{"compound": "Au2 Be1 Br4", "space_group": "I-42m, No. 121", "method": "ML-r2SCAN", "hole effective mass [mₑ]": 1.38}
{"compound": "Cr1 Si2 Zr1", "space_group": "Pbam, No. 55", "system": "neutral vacant Cr site, Cr-rich", "method": "ML-r2SCAN", "ΔEf [eV]": 1.76}